According to ML-r2SCAN+rVV10, amorphous Ta82N18 oxide (remark: a learned potential made the glass) has a density of 7.0 g/cm³.

At the ML model of a learned potential level, a-Si-Y-O-N (cation ratio Si:Y = 74:26, N/(N+O) = 0.34) shows a density of 3.4 g/cm³.

At the ML-r²SCAN level, a (100)-oriented Fe15Al8La16 surface (#221) shows a work function of 2.8 eV.

At the ML-r2SCAN with HSE06 band edges level, Tm replacing Ca in CaSrSe2 (#166) (in the growth that favours it most) (remark: further charges may be stable) shows a formation energy with Fermi level in mid gap of -1.0 eV.

According to ML-r²SCAN, W5Si3 on GaSb(001) has an interface energy of 1.5 J/m².

According to ML-r2SCAN, quasi-harmonic to first order, CoFe3Pa2 (#194) has a mean linear thermal expansion at 300 K by r2SCAN of 11 10⁻⁶/K.

According to ML-r2SCAN with HSE06 band edges, FeCo2Si in contact with O-terminated diamond(100) (remark: this method failed a lab check) has an electron barrier of 3.3 eV.

At the ML-r2SCAN+U level, Sr2Co2O2(SO4)2·H2O (Pbcm) shows a formation energy of -2.0 eV per atom.

At the ML-r2SCAN, quasi-harmonic to first order level, Co3Pd4 (#166) shows a mean linear thermal expansion at 300 K by r2SCAN of 13 10⁻⁶/K.

According to ML-r2SCAN+rVV10 with HSE06 band edges, W(110) on Ta3N5(110) (pseudobrookite structure) has an electron barrier of 0.4 eV.

According to ML-r2SCANh, Sn7Zn16PuO32 (#11) has an estimated band gap of 2.3 eV.

At the ML-r²SCAN level, Ti2S6Te (#4) shows an electronic permittivity of 12.